Approximate values: calculated results with some random noise added.

Within the approximate DFT (r2SCAN) approximation, the ΔG_seg (bulk → GB) for P dissolved in Ni at 450 K takes the value -0.9 eV.
For hexagonal CdS(112̄0) on top of cubic Sc₂O₃(100), the approximate r2SCAN+rVV10 work of separation W_sep is about 0.36 J m-2.
At the approximate DFT (r2SCAN) level, the segregation energy relative to bulk silicon for the O interstitial at the interface between Ge and the Si(111) substrate (areal density 1.95 × 10¹⁴ cm⁻²) is about 0.1 eV.
The band offset VBM(HfSe₂) − VBM(MoTeS) for MoTeS on HfSe2 (remark: this method failed a lab check: barrier for holes), according to approximate r2SCAN+rVV10 with HSE06 band edges, is about 0.22 eV.
Turning to PbFI on GeH, the approximate r2SCAN+rVV10 with HSE06 band edges band offset CBM(PbFI) − CBM(GeH) amounts to -0.7 eV.
Property: (3+/2+) CTL above the VBM; system: the (Ge_La–N_O) defect complex in A-La₂O₃; approximate PBE0 value: 2.21 eV.
With approximate DFT (r2SCAN), the segregation energy E_seg from the In₀.₅Al₀.₅As interior for magnesium incorporated on aluminum, gallium or indium sites at the interface between In₀.₅Al₀.₅As and the In₀.₅Ga₀.₅As(001) substrate (areal density 0.72 × 10¹⁴ cm⁻²) is about -0.1 eV.
Note on the Fe–vacancy pair moving on the Al sublattice in corundum Al₂O₃ (-3 charge state, unpaired electrons: 5) (remark: 1 of the search's elastic bands or relaxations gave no result, which could hide a lower path): migration barrier for 3D percolation with approximate DFT (r2SCAN) is 2.1 eV.
Using approximate HSE06 + spin-orbit coupling, we find that the band offset VBM(InAs) − VBM(AlAs₀.₅Sb₀.₅) for the interface of InAs with AlAsSb (Sb fraction 0.5) grown on GaSb(001) is 0.0 eV.
The approximate r2SCAN with HSE06 band edges number for the n-type barrier height of the InGaP₂(110)/Sb interface (remark: this method failed a lab check: a barrier's change between two contacts on one III–V crystal; this method failed a lab check: a barrier's change between two nitrides or other such compounds on Si or Ge) is about 1.27 eV.
The value we adopt for the approximate hybrid DFT (HSE06) pairing energy (energy cost of separating the pair) for neutral defects of N on B's site next to Si on B's site in h-BN (P63/mmc) (remark: the host may rearrange around N_B–Si_B(0)) is 1.0 eV.
This section concerns Mn substituting for Al or Ga at the AlAs/GaAs(001) interface (areal density 1.56 × 10¹⁴ cm⁻²), whose ΔE for solute transfer (bulk GaAs → bulk AlAs) in approximate DFT (r2SCAN) is about 0.08 eV.
Estimated segregation energy relative to bulk silicon for Pb_Ge or Pb_Si at the Si₀.₅Ge₀.₅/Si(111) interface (areal density 1.95 × 10¹⁴ cm⁻²) (remark: the alloy is an ordered stand-in) (approximate hybrid DFT (HSE06)): about 0.0 eV.
The table lists the approximate r2SCAN+rVV10 with HSE06 band edges band offset CBM(HoN) − CBM(CaIr₂P₂) for cubic HoN(100)/trigonal CaIr₂P₂(101̄0) (remark: 4f levels left out) as -0.35 eV.
With exchange and correlation described by approximate hybrid DFT (HSE06), the migration barrier along [0 0 1] for Cuᵢ diffusion in rutile GeO₂ (+2 charge state, unpaired electrons: 1) is about 0.53 eV.
Here the band offset CBM(AlSb) − CBM(BaAl₂O₄) for cubic AlSb(111)B/hexagonal BaAl₂O₄(0001) is given by approximate r2SCAN+rVV10 with HSE06 band edges as about -0.86 eV.
For the Zn impurity in HCP Co at T = 400 K, we find the approximate DFT (r2SCAN) ΔG_seg (bulk → GB) to be 0.05 eV.
